Properties predicted by machine learning for possibly hypothetical materials (not calculations).

ML-r2SCAN meta-GGA run on YMgZr3N5 [C2/m], (131) surface finished: work function = 1.89 eV
ML-r2SCAN meta-GGA run on W on ZnSe(110) finished: interface energy = 2.14 J/m²
ML-r2SCAN+rVV10 with HSE06 band edges run on PbI2 monolayer on a CoSi2 (111) electrode (remark: this method failed a lab check) finished: electron barrier = 0.74 eV
ML-r2SCAN meta-GGA run on Ti3Zn2Ge3 [Cmcm], (110) surface finished: work function = 4.38 eV
ML-r2SCAN+rVV10 run on amorphous In71Si17Co9Mg3 oxide (remark: a learned potential made the glass) finished: formation energy = -2.05 eV/atom
ML-r2SCAN meta-GGA run on Zn3Be2SiP2Se4 [Cm] (remark: without LO-TO splitting) finished: top optical phonon = 578 cm⁻¹
ML-HSE06 with spin–orbit coupling run on Si0.4375Ge0.5625–Si0.46875Ge0.53125 heterointerface (substrate: Si0.25Ge0.75(001)) (remark: this method failed a lab check) finished: electron barrier from the first layer into the second = -0.03 eV
ML-r2SCAN meta-GGA run on Ag host with Sb solute at T = 900 K finished: free energy of segregation to grain boundaries = -0.15 eV
ML-HSE06 hybrid DFT run on W3Te2O15 [Pnma] finished: estimated band gap = 3.29 eV
ML-r2SCAN meta-GGA run on Pd4Ga3 [I-43d] finished: bulk modulus = 153 GPa
ML-r2SCAN meta-GGA run on Sc3FO2 [C2/c] finished: resistivity at 300 K = 88 μΩ cm
ML-r2SCAN meta-GGA run on LiCaNb2HO7 [P4mm] finished: mean electron mass = 0.61 electron masses